Formula & Space group & Theory & Remark & Result \\
\hline
amorphous indium silicon zinc oxynitride (In$_{0.53}$Si$_{0.33}$Zn$_{0.14}$O$_{1.303}$N$_{0.195}$) & - & ML-r2SCAN+rVV10 & a learned potential made the glass & tensile modulus 100 GPa \\
aluminium trifluoride & P4$_2$/mnm, #136 & ML-HSE & - & clamped-ion dielectric permittivity ε(∞) 1.86 \\
Ni$_3$Ir/a-HfO$_2$ stack, interfacial oxygen 4.5 nm⁻² & - & ML-r²SCAN & a learned potential made the glass & work of adhesion W$_{ad}$ for rigid separation 2.50 J/m² \\
Nd$_{18}$C$_3$Se$_2$S$_4$O$_3$ & C2/m, #12 & ML-r²SCAN & - & intraband plasma frequency 1.97 eV \\
a-In$_{0.45}$Pb$_{0.31}$Sn$_{0.2}$Ge$_{0.04}$O$_{1.47}$ & - & ML-r2SCAN with HSE06's shift & a learned potential made the glass; this method failed a lab check & estimated Tauc bandgap E$_g$ 2.49 eV \\
AgMn$_2$F$_6$ & P1, #1 & ML-r²SCAN & - & m$_e$* 3.1 m_e \\
Mg$_3$La contact on germanium(001) & - & ML-r²SCAN & - & interfacial energy γ -0.81 J/m² \\
Mn2Co5Ni13 & P3m1 & ML-r²SCAN & - & modulus of rigidity 98 GPa \\
La$_3$Al$_8$Ge$_2$Pd$_{13}$Ru & P3m1, #156 & ML-r²SCAN & - & modulus of rigidity 45.0 GPa \\
Be$_{12}$AlB$_2$H$_3$C$_6$O$_3$ & P-1, #2 & ML-HSE & - & estimated E$_g$ 2.44 eV \\
HgGaAlGeAs$_4$ & Pc, #7 & ML-r²SCAN & - & compression modulus 68 GPa \\
SrAgGe$_2$O$_6$ & C2/c, #15 & ML-r²SCAN & - & modulus of rigidity 31.2 GPa \\